Surrogate-model predictions

Within ML-HSE06, a complex of a Sc_Hf substitution and an extra, interstitial N atom in m-HfO2 is found to have a pair binding energy for a Fermi level at the conduction band's bottom of -0.44 eV.
Within ML-estimated HSE06, a nearest-neighbor pair of interstitial Be and an O atom occupying an In site in bixbyite In2O3 is found to have a defect-pair binding energy for O_In(-1) + Be_i(+2) + 2 e⁻ → O_In–Be_i(-1) of 2.7 eV.
A nearest-neighbor pair of a Cu atom at an interstitial site and a vacancy on the Al site in alpha-Al2O3 (space group R-3c) was studied in surrogate HSE06, where its binding energy associated with v_Al(-3) + Cu_i(+2) → v_Al–Cu_i(-1) equals 4.11 eV.
A complex of the Na-on-Ge substitution and In occupying one Ge site at nearest-neighbour separation in germanium was studied in ML-HSE06, where its binding energy (positive if they attract) (In_Ge(-1) + Na_Ge(+1) + h⁺ → In_Ge–Na_Ge(+1)) equals 1.12 eV.
Within ML-estimated HSE06, the S_C-Cu_i complex in diamond is found to have a binding energy (positive if they attract) (S_C(+1) + Cu_i(+1) → S_C–Cu_i(+2)) of -0.42 eV.
Within surrogate HSE06, Cl at an interstitial site adjacent to one F atom in an interstitial position in beta-Ga2O3 (space group C2/m) is found to have a binding energy of the pair in charge state -1 of 0.51 eV.
Within estimated HSE06, the Ag_Si-Zn_C complex in 4H-SiC (space group P63mc) is found to have a complex binding energy with E_F at the valence band's top of 1.84 eV.
Sb on B's site next to Si on B's site in zinc-blende BAs was studied in ML-HSE06, where its binding energy (positive if they attract) (Sb_B(0) + Si_B(+1) → Sb_B–Si_B(+1)) equals 0.02 eV.
Within estimated HSE06, a Na interstitial beside a Mn_Ga substitution in wurtzite GaN (space group P63mc) is found to have a binding energy (positive if they attract) (between neutral defects) of 2.27 eV.
Within surrogate HSE06, the F_i-Ni_i pair in diamond cubic Si (space group Fd-3m) is found to have a reaction energy gain for F_i(+1) + Ni_i(0) → F_i–Ni_i(+1) of 0.21 eV.
Within ML-HSE06, Ti on Zr's site next to Ti on Zr's site in baddeleyite (ZrO2) is found to have a binding energy for Ti_Zr(0) + Ti_Zr(0) → Ti_Zr–Ti_Zr(0) of 0.11 eV.
Within ML-HSE06, As on Ti's site next to C on O's site in rutile (TiO2) is found to have a binding energy with the Fermi level at the host's own trapped hole's level of 0.29 eV.
Within ML-predicted HSE06, C on O's site next to P on O's site in α-quartz SiO2 (space group P3221) is found to have a complex binding energy with E_F at mid-gap of 3.02 eV.
Within estimated HSE06, the As_Zr-Ti_Zr complex in Hf0.5Zr0.5O2 in hafnia's polar orthorhombic form, with Hf and Zr in alternate (001) planes is found to have a defect-pair binding energy for As_Zr(-3) + Ti_Zr(-1) → As_Zr–Ti_Zr(-4) of -0.06 eV.
Fe at an interstitial site in the first coordination shell of substitutional Mn on the Al site in wurtzite AlN (space group P63mc) was studied in ML-predicted HSE06, where its complex binding energy for total charge +2 equals 0.72 eV.
The Ga_La-H_i pair in hexagonal La2O3 was studied in surrogate HSE06, where its binding energy (positive if they attract) (Ga_La(0) + H_i(+1) → Ga_La–H_i(+1)) equals 0.65 eV.
Titanium replacing a tin atom beside substitutional gallium on the tin sublattice in rutile SnO2 was studied in ML-predicted HSE06, where its binding energy of the neutral pair equals 0.34 eV.